- AuAgBr4 bilayer: ML-r2SCAN+rVV10 (remark: this method failed a lab check) reversible work of separation per unit interface area 0.246 J/m²
- InGeTe3 bilayer: ML-r2SCAN+rVV10 (remark: this method failed a lab check) reversible work of separation per unit interface area 0.264 J/m²
- AlTe bilayer: ML-r2SCAN+rVV10 (remark: this method failed a lab check) reversible work of separation per unit interface area 0.215 J/m²
- Ta2NiS6 bilayer: ML-r2SCAN+rVV10 (remark: this method failed a lab check) reversible work of separation per unit interface area 0.328 J/m²
- NbAgP2Se6 bilayer: ML-r2SCAN+rVV10 (remark: this method failed a lab check) reversible work of separation per unit interface area 0.274 J/m²
- bilayer RhO(OH): ML-r2SCAN+rVV10 (remark: this method failed a lab check) reversible work of separation per unit interface area 0.808 J/m²
- Bi4Te3Se3 bilayer: ML-r2SCAN+rVV10 (remark: this method failed a lab check) reversible work of separation per unit interface area 0.292 J/m²
- Nb2GaTe4 bilayer: ML-r2SCAN+rVV10 (remark: this method failed a lab check) reversible work of separation per unit interface area 0.348 J/m²
- NbBr2 bilayer: ML-r2SCAN+rVV10 (remark: this method failed a lab check) reversible work of separation per unit interface area 0.231 J/m²
- FeI2 bilayer: ML-r2SCAN+rVV10 (remark: this method failed a lab check) reversible work of separation per unit interface area 0.216 J/m²
- 2L-Lu2SiI2 (SG 166): ML-r2SCAN+rVV10 (remark: this method failed a lab check) reversible work of separation per unit interface area 0.239 J/m²
- Bi2S3 bilayer: ML-r2SCAN+rVV10 (remark: this method failed a lab check) reversible work of separation per unit interface area 0.271 J/m²